Approximate values: calculated results with some random noise added.

Based on approximate PBE0, the (+/-) CTL above the VBM for a defect pair of a missing Zn atom and the H interstitial in monoclinic ZnGaInO$_{4}$ (P2/m, No. 10, chemically ordered alloy) (remark: the host may rearrange around v_Zn–H_i(+1)) is estimated at 1.36 eV.
In this work, the migration barrier height along [0 0 1] for migration of the Ti$_{\mathrm{Sn}}$–v$_{\mathrm{Sn}}$ pair in rutile SnO$_{2}$ (4- charge state) at the approximate r2SCAN level is about 3.00 eV.
What does approximate r²SCAN+rVV10 with HSE06 band edges give for the conduction band lineup (WTe$_{2}$ measured from MoSe$_{2}$) of the WTe$_{2}$/MoSe$_{2}$ vdW heterojunction? -0.07 eV.
If you need the E$_{b}$ for Si$_{\mathrm{La}}^{+}$ + Sr$_{\mathrm{La}}^{+}$ → (Si$_{\mathrm{La}}$-Sr$_{\mathrm{La}}$)$^{2+}$ (positive if bound) for a defect pair of Si at the La position and Sr at the La position in hexagonal La$_{2}$O$_{3}$ (remark: the host may rearrange around Si_La–Sr_La(+2); the host may rearrange around Sr_La(+1)), approximate HSE06 gives 0.87 eV.
The approximate r2SCAN result for the E$_{b}$ for B$_{\mathrm{C}}^{-}$ + N$_{\mathrm{C}}^{+}$ → (B$_{\mathrm{C}}$-N$_{\mathrm{C}}$)$^{0}$ (positive if bound) of B on C's site next to N on C's site in 3C-SiC (F-43m) is about 0.32 eV.
